Estimated by a model fitted to DFT

1. Mo2N(100) covered by NiS(11-20): surrogate r2SCAN+rVV10 work of separation 2.44 J/m^2
2. I4/mcm W5Si3(101) on P4/mmm MnPt(101): surrogate r2SCAN+rVV10 work of separation 3.66 J/m^2